MoAgRbS4 (100) in P4/n was studied in ML-r²SCAN+rVV10, where its E_surf equals 0.24 J m-2.
Within ML-r²SCAN, PtIr4Cu3Ta24 (201) in Pm-3 is found to have an E_surf of 2.96 J m-2.
CrB3 (10-10) in P63/mmc was studied in ML-r²SCAN, where its E_surf equals 2.78 J m-2.
Ga2InN3 (110) in Cmc21 was studied in ML-r²SCAN+rVV10, where its E_surf equals 1.96 J m-2.
The (001) surface of Ti2Nb7O9 in P4/mmm was studied in ML-r²SCAN, where its E_surf equals 1.35 J m-2.
Cs4GeAsSe5S4 (001) in P21/c was studied in ML-r²SCAN+rVV10, where its E_surf equals 0.23 J m-2.
Within ML-r²SCAN, LiAl8SiRh2 (11-20) in R3m is found to have an E_surf of 1.25 J m-2.
The (10-1) surface of Cs12Sr2W3I7Br16 in P21 was studied in ML-r²SCAN, where its E_surf equals 0.09 J m-2.
Within ML-r²SCAN, the (100) surface of Hf2Zr2Mn7Nb in P1 is found to have an E_surf of 2.11 J m-2.
BiLa5Sb4 (0001) in R-3m was studied in ML-r²SCAN+rVV10, where its E_surf equals 1.31 J m-2.
ErZrScN (10-11) in P-3m1 was studied in ML-r²SCAN+rVV10, where its E_surf equals 1.63 J m-2.
Within ML-r²SCAN, the (10-11) surface of ScNi12B6 in R-3m is found to have an E_surf of 2.34 J m-2.
Ga2AuNaTe4 (010) in P1 was studied in ML-r²SCAN+rVV10, where its E_surf equals 0.33 J m-2.
Within ML-r²SCAN+rVV10, the (010) surface of CsCaVS4 in Pnma is found to have an E_surf of 0.37 J m-2.
GaInS2 (012) in Pnma was studied in ML-r²SCAN, where its E_surf equals 0.47 J m-2.
Within ML-r²SCAN, the (11-21) surface of La2Sn in P-62m is found to have an E_surf of 0.79 J m-2.
VCuK2Te4 (012) in Fddd was studied in ML-r²SCAN+rVV10, where its E_surf equals 0.26 J m-2.
The (11-2) surface of KTc3As2 in C2/m was studied in ML-GGA-PBEsol, where its E_surf equals 0.78 J m-2.
CuBaGe (031) in Immm was studied in ML-r²SCAN, where its E_surf equals 0.65 J m-2.
Within ML-r²SCAN, Fe4AgGe6 (10-1) in C2/m is found to have an E_surf of 1.03 J m-2.
The (01-15) surface of Ru5Ge3 in R-3m was studied in ML-r²SCAN, where its E_surf equals 1.72 J m-2.
Within ML-r²SCAN, Ir3ScTe2 (20-21) in P-3m1 is found to have an E_surf of 0.44 J m-2.
Within ML-r²SCAN, ScRu4Si2 (100) in P4/mmm is found to have an E_surf of 2.16 J m-2.
Within ML-r²SCAN, CrCa16Si7O32 (100) in P1 is found to have an E_surf of 1.00 J m-2.